BeGa₄As₄Se [#160] was studied in ML-G0W0 with spin-orbit coupling, where its estimated bandgap energy equals 1.68 eV.
Within ML-HSE, RbPdTe [#12] is found to have an estimated bandgap energy of 0.00 eV.